At the ML-HSE06 level, CsVO2(SO4) (Pbcm) shows an optical permittivity ε_opt of 2.84. At the ML-r2SCAN+rVV10 level, AgBaBiCl7Li (Pca21) shows a predicted bandgap energy of 3.22 eV. At the ML-HSE06 + spin-orbit coupling level, the In0.1875Ga0.8125As0.5P0.5–InAlP (In fraction 0.25) heterointerface grown on InP(001) (remark: this method failed a lab check) shows a conduction band lineup (In0.25Al0.75P measured from In0.1875Ga0.8125As0.5P0.5) of 0.11 eV. According to ML-r2SCAN0, FeO4Ta (C2/m) has a static dielectric constant ε_0 of 15.9. According to ML-r2SCAN with HSE06's shift, amorphous Sb40Sn14Se46 (remark: a learned potential made the glass; this method failed a lab check) has a predicted optical band gap E_g from the Tauc plot of 0.63 eV. According to ML-r2SCAN with HSE06 band edges, Li vacancy in LiInS2 (Pna21) (remark: further charges may be stable) has an acceptor ionization energy (0/-1) of 0.94 eV. At the ML-r2SCAN level, Ag3Ga8La3 (P4mm) shows a ħω_p of 3.29 eV. At the ML-r2SCAN+rVV10 level, the orthorhombic CaSO4 (001)/tetragonal BPO4 (100) interface (remark: this method failed a lab check) shows a work of separation per unit area of 0.50 J/m^2. According to ML-r2SCAN, B2K2O6Ti (R-3m) has a conduction-band effective mass of 1.64 m_0. At the ML-RPBE level, the (001) surface of YHf6Sb10Se7 (P4mm) shows a *OH adsorption energy ΔE from RPBE of -0.50 eV. At the ML-r2SCAN level, FeO2Rb (Fd-3m) (remark: without LO-TO splitting) shows a top zone-centre optical mode of 803 1/cm. According to ML-r2SCAN+rVV10, HfO5W (Pnma) has a formation enthalpy of -2.90 eV atom⁻¹.